Estimates, from a fitted model

Each compound, then its ML-estimated θ_D [K]
LuPtSi (Pnma) | 271
TbSi3Te | 304
Nb0.47Ti0.53 (Im-3m, No. 229) | 230
Ir0.9Sb0.8064Bi0.0336Se | 299
V0.25Mn0.75 | 454
Cu6Cs2Sb3 (C2/c, No. 15) | 179
Bi5Cu4Sr5 | 201
As2Ba2Fe3O2 | 290